| compound | functional | interfacial energy [J/m^2] |
|---|---|---|
| interface between Cu2Sb and GaN(0001) | ML-DFT (r2SCAN) | 1.36 |
| interface between Ni5Ga3 and SiGe(001) | ML-DFT (r2SCAN) | 0.60 |
| ZrZn on Cd2SeTe(001) | ML-DFT (r2SCAN) | -0.16 |
| interface between Ni3Ge and AlGaN2(0001) | ML-DFT (r2SCAN) | 1.74 |
| interface between Hf2Ga3 and InGaAs2(001) | ML-DFT (r2SCAN) | 0.59 |
| interface between ScAs and InAlAs2(110) | ML-DFT (r2SCAN) | 0.79 |
| interface between Hf3Ge2 and diamond(111) | ML-DFT (r2SCAN) | 3.13 |
| interface between TaS2 and Ga2AsSb(001) | ML-DFT (r2SCAN) | 0.24 |
| LaSi on CdS(10-10) | ML-DFT (r2SCAN) | -1.63 |
| interface between NbPtSi and CdSe(000-1) | ML-DFT (r2SCAN) | 1.12 |
| YSn3 on CdTe(001) | ML-DFT (r2SCAN) | -0.24 |
| Nb3Ga2 on Cd2SeTe(110) | ML-DFT (r2SCAN) | 1.03 |
| interface between Ta5Si3 and Ga2AsP(001) | ML-DFT (r2SCAN) | 1.29 |
| MgGa2 on H-terminated diamond(110) | ML-DFT (r2SCAN) | -0.17 |
| interface between Mo2C and Si(111), with segregated P | ML-DFT (r2SCAN) | 0.96 |
| Cr3Ga on InAlAs2(110) | ML-DFT (r2SCAN) | 1.65 |
| interface between Ta2B and ZnO(000-1) | ML-DFT (r2SCAN) | -1.12 |
| interface between ErPt2 and Si(001), with segregated Ge | ML-DFT (r2SCAN) | 0.17 |
| interface between Pt and CdS(0001) | ML-DFT (r2SCAN) | 0.81 |
| interface between Y3Ge5 and BAs(001) | ML-DFT (r2SCAN) | 0.00 |
| interface between WSi2 and 3C-SiC(110) | ML-DFT (r2SCAN) | 2.84 |
| interface between CuAl and In2AsP(001) | ML-DFT (r2SCAN) | 0.89 |
| interface between LaPd5 and Si(111), with segregated Li | ML-DFT (r2SCAN) | -1.12 |
| interface between VNi3 and GaN(0001) | ML-DFT (r2SCAN) | 1.99 |